ML-r2SCAN predicts that YIr2 (No. 227) has a mean linear CTE at 300 K of 7.9 10⁻⁶/K. ML-HSE06 with spin–orbit coupling predicts that gallium antimonide/In0.625Ga0.375As0.875Sb0.125, coherently strained to (001)-oriented InAs (remark: this method failed a lab check) has a conduction band discontinuity ΔE_c (positive if higher in In0.625Ga0.375As0.875Sb0.125) of -0.86 eV. ML-HSE06 gives the C13H9Cu2IN4(210) surface (No. 11) (from the bulk band edges) an ionization potential of 5.47 eV. ML-r2SCAN gives the a-SiO2/a-HfO2 heterostructure with a ternary oxide interlayer of 75 cation% Ga and 25 cation% V (remark: a learned potential made the glass; this method failed a lab check; the HfO2 is largely crystalline) a threshold-voltage change (ΔV_TH) of 0.076 V.